Approximate values: calculated results with some random noise added.

Result for manganese interstitial migration in AlN (aluminum nitride) (q=+2, unpaired electrons: 5), approximate DFT (r2SCAN) level, upper bound to the energy barrier for migration in three dimensions: 1.6 eV.
Question: For PtSSe on WTeS, what is the conduction band discontinuity ΔEc (positive if higher in PtSSe) in approximate r2SCAN+rVV10 with HSE06 band edges? Answer: 0.5 eV.
Within the approximate r2SCAN (VASP, relaxed) approximation, the n-SBH change for the selenium impurity in a cavity of the amorphous Ti₀.₅₀(Si,Ge)0.50 overlayer at its contact with the Si₀.₅Ge₀.₅ substrate (site 2, neighbouring 2 Ti, 4 Ge and 2 Si, sample 21) takes the value 0.08 eV.
For a system consisting of the fluorine interstitial next to yttrium on the zirconium site in monoclinic ZrO₂ (P2₁/c) (remark: Y_Zr–F_i(0) can rearrange into a lower defect; the host may rearrange around Y_Zr–F_i(0); Y_Zr–F_i can rearrange into a lower defect; F_i(+1) can rearrange into a lower defect; F_i can rearrange into a lower defect), the approximate DFT (r2SCAN) complex binding energy for Y_Zr⁻ + Fᵢ⁺ → (Y_Zr-Fᵢ)⁰ (positive means attraction) is about 1.79 eV.
Using approximate hybrid DFT (HSE06), we find that the energy to transfer the dopant from the In₀.₅Ga₀.₅P interior to the interface for Sc in place of Al, Ga or In at the interface of In0.5Al0.5P on In0.5Ga0.5P(001) (1.55×10¹⁴ per cm²) is -0.06 eV.
As for the Rh Σ19(331) GB with F substituting for Rh at the open site, the grain boundary segregation energy per defect with approximate r2SCAN (Ansatz, on a learned potential's structure, mesh ang: 32) comes out at -2.19 eV.
The approximate DFT (r2SCAN) result for the E_rel (lowest found at r = 4.33 Å, q = +2, zero at the nearest pair) of As on Ge's site next to F on O's site in rutile GeO2 (P42/mnm) is about -0.3 eV.
The complex binding energy for N_O⁵⁺ + Ta_Hf⁺ → (N_O-Ta_Hf)⁶⁺ (positive means attraction) for tantalum on the hafnium site next to nitrogen on the oxygen site in HfZrO₄ (hafnium zirconium oxide) (Pc, ordered arrangement of the alloy atoms) (remark: the host may rearrange around N_O–Ta_Hf(+6); N_O–Ta_Hf(+6) may not be converged; the host may rearrange around N_O(+5); N_O(+5) may not be converged), according to approximate PBE0, is about -0.39 eV.
Density functional theory with approximate DFT (r2SCAN) puts the upper bound on the migration barrier in the (1 0 0) plane for diffusion of zirconium-site tantalum via zirconium vacancies in ZrO₂ (zirconium oxide) (P2₁/c, monoclinic, q=-3) at 3.37 eV.
The approximate DFT (r2SCAN) change in the band offsets of Si₀.₇₅Ge₀.₂₅ relative to Si for Pb incorporated on Ge or Si sites at the boundary between the Si₀.₇₅Ge₀.₂₅ layer and the underlying Si(001) (1.69×10¹⁴/cm²) (remark: the alloy is an ordered stand-in) is 0.04 eV.
The approximate hybrid DFT (HSE06) functional places the complex binding energy for neutral defects (positive means attraction) for fluorine on the nitrogen site next to carbon on the gallium site in GaN (gallium nitride) at about 1.3 eV.
In the case of Cl as an interstitial at the interface of In0.25Ga0.75N on GaN(0001) (2.85×10¹⁴ per cm²), the energy to transfer the dopant from the In₀.₂₅Ga₀.₇₅N interior to the interface from approximate DFT (r2SCAN) is about -0.23 eV.
For the unrelaxed work of separation of a-Al₂O₃ with a crystalline Pt₃Mo metal gate, interfacial oxygen 7 nm⁻² (remark: a learned potential made the glass), approximate DFT (r2SCAN) yields about 2.29 J/m^2.
The approximate DFT (r2SCAN) prediction for the barrier to migration in the [0 1 0] direction of C migration by the vacancy mechanism in HfSiO4 (I41/amd, zircon-type, on O's site, paired with a vacancy of O, charge -2) (remark: At the highest saddle the closed shell isn't the lowest electronic state) is about 4.08 eV.
Using approximate DFT (r2SCAN), we find that the E_rel (lowest found at r = 5.68 Å, q = 0, zero at the nearest pair) for a substitutional antimony dopant next to a substitutional indium dopant in Ge is about 0.08 eV.
The approximate hybrid DFT (HSE06) functional places the change in the band offsets of Al₀.₅Ga₀.₅As relative to GaAs for substitutional In on the Al or Ga site at the Al₀.₅Ga₀.₅As/GaAs(001) heterointerface (1.56×10¹⁴/cm²) at about 0.00 eV.
